Machine-learning estimates, not calculations

Crystal	Space group	System	Theory	Migration barrier [eV]
tetragonal ZrO2	P42/nmc, #137	Ag diffusing interstitially, q = 0	ML-estimated r2SCAN meta-GGA	1.43
rock-salt MgO	Fm-3m, #225	Na diffusing interstitially, q = +1	surrogate r2SCAN meta-GGA	1.18
rutile GeO2	P42/mnm, #136	As diffusing interstitially, q = +1	ML-estimated r2SCAN meta-GGA	0.61
BN	P63/mmc	Cl migration by the vacancy mechanism, hexagonal, on N's site, paired with a vacancy of N, charge -1	surrogate HSE06 hybrid DFT	4.44